At the ML-r2SCAN+U+rVV10 level, Ca2N2Sr in Ibca shows a me* of 0.3 m_0. According to ML-DFT (r2SCAN), an amorphous SiO2–HfO2 dielectric stack incorporating a layer of W–Ho–O with cation fractions of 75% W and 25% Ho (remark: a learned potential made the glass; this method failed a lab check; the HfO2 is largely crystalline) has a Vt shift of -0.18 V.